Estimates, from a fitted model

Columns: ML-estimated electronic dielectric constant; ML-estimated average volume per atom [Å³]
CuI0.4Br1.6, 5.9 27
FeCa3P5, 11.5 20
LaGaPt2O7, 5.5 12.4
TiCa2O4, 4.36 12.3
YNdO3, 4.12 14.7
Cu0.712Na1.068Se, 6.0 21
Gd6Cu2Te3O8, 7.4 17.4
AgLa3GeSe7, 7.2 26